# Machine-learning estimates for possibly hypothetical materials

Within ML-r²SCAN+rVV10, ZnTiSiON glass (32.1 at.% Zn, 7.7 at.% Ti, 5.4 at.% Si, 47.7 at.% O and 7.1 at.% N) (remark: a learned potential made the glass) is found to have a ΔE_form of -1.96 eV per atom.
Within ML-r²SCAN with HSE06 band edges, a Sn vacancy in SrSnO3 [#63] (in the growth limit that most favours this defect) (remark: further charges may be stable) is found to have a formation energy ΔEf with the Fermi level at the center of the bandgap of 5.91 eV.
Within ML-r²SCAN with HSE06's shift, amorphous Co55Na33Y12 oxide (remark: a learned potential made the glass; this method failed a lab check) is found to have a predicted Eg (Tauc) of 3.79 eV.
crystalline NbAlN2 on top of a-ZrO2, with 7 interfacial O atoms per nm² was studied in ML-DFT (r2SCAN) (remark: a learned potential made the glass), where its unrelaxed work of separation equals 5.05 J/m².
tetragonal SrHCl(101) on top of Ga2O(110) (Pn-3m), lattice match 2 was studied in ML-r²SCAN+rVV10 (remark: this method failed a lab check), where its W_sep equals 0.67 J/m².
PbCu2O2 [#141] was studied in ML-PBE0, where its ε(0) equals 18.4.
Within ML-DFT (r2SCAN), GaCo2O4 [#227] is found to have a formation enthalpy of -1.57 eV per atom.
Within ML-DFT (r2SCAN), the (010) surface of MgHfMn2 [Pmc21] is found to have a WF of 3.62 eV.